Machine-learning estimates, not calculations

crystal	method	remark	interfacial work of separation [J/m^2]
Hf(0001) (P6_3/mmc)/Mo3Ge(100) (Pm-3n) interface	ML-predicted r2SCAN+rVV10	-	4.37
Fm-3m Ni(100) on C2/c SrAl4O7(110)	ML-predicted r2SCAN+rVV10	this method failed a lab check: work of separation	1.55
Au(100) (Fm-3m)/PbSe(111) (Fm-3m) interface	ML-predicted r2SCAN+rVV10	this method failed a lab check: work of separation	0.72
Pt(111) (Fm-3m)/B6P(0001) (R-3m) interface	ML-predicted r2SCAN+rVV10	this method failed a lab check: work of separation	4.49